Ca₁₅Hf₂Mg₃Ga₁₄Pd₂ in P4/mmm, #123 by ML-r2SCAN meta-GGA -> plasma energy 3.2 eV